Rough figures, taken from calculations and perturbed at random

Q: What does approximate HSE give for the (V<sub>O</sub>–Lu<sub>Hf</sub>) defect complex in baddeleyite-type HfO<sub>2</sub> (remark: at or just beyond a band edge in HSE06)?
A: The E<sub>c</sub> − ε(2-/3-) is 0.03 eV.